| Crystal | Space group | System | Functional | Remark | Result |
|---|---|---|---|---|---|
| CuRhNi2Sc4 | R-3m | (0001)-oriented surface | ML-DFT (r2SCAN) | - | workfunction 3.22 eV |
| K0.5Na0.5TaO3/CaSnO3 grown on Ca0.5Pb0.5TiO3(001) | - | - | an ML model of a dielectric-dependent hybrid + spin-orbit coupling | this method failed a lab check | Ec(second layer) - Ec(first layer) 0.67 eV |
| In3AsSe2 | I4/mmm | (101) surface | ML-r2SCAN+rVV10 | - | workfunction 4.27 eV |
| amorphous (HfO2)0.549(Y2O3)0.22(TiO2)0.232 | - | - | ML-DFT (r2SCAN) | a learned potential made the glass | static dielectric constant 20.7 |
| Zr2Si deposited on AlN(000-1) | - | - | ML-r2SCAN with HSE06 band edges | this method failed a lab check | n-type SBH 1.96 eV |
| Sc2Sr3Se5Te | P4/mmm | (001)-oriented surface, from the bulk band edges | ML-DFT (r2SCAN) | - | ionization energy 5.56 eV |
| P41212 MgAs4(100)/F-43m AlSb(110) | - | - | ML-r2SCAN+rVV10 with HSE06 band edges | - | Ev(film) - Ev(substrate) -0.10 eV |
| amorphous Al0.87Mg0.13O0.703N0.488 | - | - | ML-r2SCAN with HSE06's shift | a learned potential made the glass; this method failed a lab check | estimated optical gap E_opt from Tauc extrapolation 4.12 eV |
| Sc4RhIn3 | P4/mmm | - | ML-DFT (r2SCAN) | - | unscreened plasma frequency 3.52 eV |
| LaTe on Si(001) | - | - | ML-DFT (r2SCAN) | - | specific interface energy γi 0.73 J m-2 |
| Cu21Hf8 | P-1 | - | ML-DFT (r2SCAN) | - | estimated VBM–CBM gap 0.00 eV |
| YCl3O9 | P21/c | - | ML-DFT (r2SCAN) | - | effective mass of holes 10.8 m_e |
| ReCaOBr4 | C2/m | - | ML-r2SCAN+rVV10 | - | effective mass of holes 1.89 m_e |
| Ru2S3 | Pbcn | (100)-oriented surface | ML-DFT (r2SCAN) | - | γ_surf 1.01 J m-2 |
| Pt19Sn2Mn2Sc13 | Amm2 | - | ML-DFT (r2SCAN) | - | enthalpy of formation -1.17 eV per atom |
| KNbO3/PbTiO3 grown on NaNbO3(001) | - | - | an ML model of a dielectric-dependent hybrid + spin-orbit coupling | this method failed a lab check | Ev(first layer) - Ev(second layer) -1.24 eV |